Output of a DFT surrogate:

With ML-r²SCAN, we obtain for Ta2Co in contact with H-terminated diamond (110) an interface energy of 1.8 J m-2.
Calculations on Ru2Si in contact with AlP (001) with ML-r²SCAN yield an interface energy of 1.0 J m-2.
Calculations on PtSi in contact with GaN (0001) with ML-r²SCAN yield an interface energy of 1.0 J m-2.
With ML-r²SCAN, we obtain for Rh3Se8 on Si(001), with segregated W an interface energy of 0.7 J m-2.